# A fitted model's guesses for known or invented materials

With ML-r2SCAN+rVV10 with HSE06 band edges, we obtain for single-layer ZrS2 in contact with ZrSiTe (remark: this method failed a lab check) an n-type SBH of 0.29 eV.
Calculations on monolayer SnO on As(01-12) with ML-r2SCAN+rVV10 with HSE06 band edges (remark: this method failed a lab check) yield an n-type SBH of 2.11 eV.
With ML-r2SCAN+rVV10 with HSE06 band edges, we obtain for single-layer MoSi2N4 in contact with 1T-TaS2 (remark: this method failed a lab check) an n-type SBH of 1.60 eV.
With ML-r2SCAN+rVV10 with HSE06 band edges, we obtain for single-layer HfSe2 in contact with Ta2Se (remark: this method failed a lab check) an n-type SBH of 0.18 eV.
Calculations on single-layer HfSe2 in contact with Y(10-10) with ML-r2SCAN+rVV10 with HSE06 band edges (remark: this method failed a lab check) yield an n-type SBH of 0.24 eV.
Calculations on single-layer GaTe in contact with Ta2Se with ML-r2SCAN+rVV10 with HSE06 band edges (remark: this method failed a lab check) yield an n-type SBH of 0.37 eV.
Calculations on single-layer ZrS3 in contact with MoSi2(110) with ML-r2SCAN+rVV10 with HSE06 band edges (remark: this method failed a lab check) yield an n-type SBH of 0.10 eV.
With ML-r2SCAN+rVV10 with HSE06 band edges, we obtain for monolayer GaS on Mg(10-10) (remark: this method failed a lab check) an n-type SBH of 0.35 eV.
With ML-r2SCAN+rVV10 with HSE06 band edges, we obtain for single-layer MoSe2 in contact with Tl(10-10) (remark: this method failed a lab check) an n-type SBH of 0.39 eV.
Calculations on single-layer ZrNCl in contact with In(001) with ML-r2SCAN+rVV10 with HSE06 band edges (remark: this method failed a lab check) yield an n-type SBH of 0.18 eV.
Calculations on monolayer InSe on Cu3Au(111) with ML-r2SCAN+rVV10 with HSE06 band edges (remark: this method failed a lab check) yield an n-type SBH of 0.28 eV.
Calculations on single-layer PtTe2 in contact with PdTe2 with ML-r2SCAN+rVV10 with HSE06 band edges (remark: this method failed a lab check) yield an n-type SBH of 0.67 eV.
With ML-r2SCAN+rVV10 with HSE06 band edges, we obtain for single-layer ZrS2 in contact with As(0001) (remark: this method failed a lab check) an n-type SBH of 0.26 eV.
With ML-r2SCAN+rVV10 with HSE06 band edges, we obtain for single-layer WSe2 in contact with ZrSiS (remark: this method failed a lab check) an n-type SBH of 1.35 eV.
With ML-r2SCAN+rVV10 with HSE06 band edges, we obtain for single-layer PbI2 in contact with AuIn2(111) (remark: this method failed a lab check) an n-type SBH of -0.10 eV.
With ML-r2SCAN+rVV10 with HSE06 band edges, we obtain for single-layer MoSSe (Se side down) in contact with HfSiS (remark: this method failed a lab check) an n-type SBH of 1.17 eV.
With ML-r2SCAN+rVV10 with HSE06 band edges, we obtain for single-layer α-In2Se3 (octahedral In down) in contact with Ir(100) (remark: this method failed a lab check) an n-type SBH of 0.00 eV.
Calculations on monolayer WSSe (S side down) on RhTe2 with ML-r2SCAN+rVV10 with HSE06 band edges (remark: this method failed a lab check) yield an n-type SBH of 0.88 eV.
With ML-r2SCAN+rVV10 with HSE06 band edges, we obtain for single-layer SnSe in contact with Ir(111) (remark: this method failed a lab check) an n-type SBH of 0.77 eV.
With ML-r2SCAN+rVV10 with HSE06 band edges, we obtain for single-layer WSSe (Se side down) in contact with Cu(110) (remark: this method failed a lab check) an n-type SBH of 0.76 eV.
Calculations on single-layer phosphorene in contact with TiSe2 with ML-r2SCAN+rVV10 with HSE06 band edges (remark: this method failed a lab check) yield an n-type SBH of 1.27 eV.
With ML-r2SCAN+rVV10 with HSE06 band edges, we obtain for single-layer SnO in contact with Cu3Au(111) (remark: this method failed a lab check) an n-type SBH of 1.48 eV.
Calculations on monolayer ZrSe2 on In(101) with ML-r2SCAN+rVV10 with HSE06 band edges (remark: this method failed a lab check) yield an n-type SBH of 0.21 eV.
With ML-r2SCAN+rVV10 with HSE06 band edges, we obtain for single-layer WSe2 in contact with Zr(0001) (remark: this method failed a lab check) an n-type SBH of 0.68 eV.
Calculations on single-layer h-BN in contact with ZrN(100) with ML-r2SCAN+rVV10 with HSE06 band edges (remark: this method failed a lab check) yield an n-type SBH of 0.72 eV.
With ML-r2SCAN+rVV10 with HSE06 band edges, we obtain for single-layer phosphorene in contact with Co(10-10) (remark: this method failed a lab check) an n-type SBH of 0.61 eV.
Calculations on single-layer MoTe2 in contact with Mo(111) with ML-r2SCAN+rVV10 with HSE06 band edges (remark: this method failed a lab check) yield an n-type SBH of 0.63 eV.
With ML-r2SCAN+rVV10 with HSE06 band edges, we obtain for single-layer SnS in contact with Zn(10-10) (remark: this method failed a lab check) an n-type SBH of 0.94 eV.
With ML-r2SCAN+rVV10 with HSE06 band edges, we obtain for single-layer α-In2Se3 (octahedral In down) in contact with As(01-12) (remark: this method failed a lab check) an n-type SBH of -0.33 eV.
Calculations on single-layer WSSe (S side down) in contact with Nb2CS2 with ML-r2SCAN+rVV10 with HSE06 band edges (remark: this method failed a lab check) yield an n-type SBH of 1.51 eV.
Calculations on single-layer WSe2 in contact with Re(10-10) with ML-r2SCAN+rVV10 with HSE06 band edges (remark: this method failed a lab check) yield an n-type SBH of 0.75 eV.
With ML-r2SCAN+rVV10 with HSE06 band edges, we obtain for monolayer WSi2N4 on TiTe2 (remark: this method failed a lab check) an n-type SBH of 2.00 eV.